Estimated by a model fitted to DFT

monoclinic titanium monoxide (001) on orthorhombic platinum silicide (101) | ML-predicted r²SCAN+rVV10 | work of separation: 2.46 J/m²
beryllium (0001)/C54-type titanium disilicide (001) interface | ML-predicted r²SCAN+rVV10 (remark: this method has passed no lab check, and failed one on pairs that react) | work of separation: 2.72 J/m²
cubic iridium (110) on trigonal Ni2In3 (0001) | ML-predicted r²SCAN+rVV10 | work of separation: 4.07 J/m²
fluorite-type nickel disilicide (111) on β-WP2 (021) | ML-predicted r²SCAN+rVV10 | work of separation: 1.53 J/m²